A fitted model's guesses for materials that may not exist (not calculations).

Calculations on Dy₂MgSbS₆ (space group Pm, monoclinic) with ML-r²SCAN yield an electronic dielectric constant of 8.4. With ML-r²SCAN, we obtain for ordered GeTe₀.₈₇₅S₀.₁₂₅ (space group R3m, rhombohedral) a r2SCAN electronic dielectric constant of 30.9. With ML-r²SCAN, we obtain for Bi7RhGe8Te20 (space group Pm) an electronic dielectric constant of 26.9. Calculations on Sr₂NbO₃N (space group P6/mmm, hexagonal) with ML-r²SCAN yield an electronic dielectric constant of 4.80. With ML-r²SCAN, we obtain for RbY₂AgS₄ (space group Cmcm, orthorhombic) an electronic dielectric constant of 5.48. Calculations on CaSnF₄ (space group P4/mmm, tetragonal) with ML-r2SCAN and HSE06 yield an electronic dielectric constant of 2.81. Calculations on Na₃Li₃Co₄O₉ (space group R3m, rhombohedral) with ML-HSE yield an electronic dielectric constant of 4.38. Calculations on LaBiS₃ (space group P2₁/c, monoclinic) with ML-r²SCAN yield a r2SCAN electronic dielectric constant of 8.5.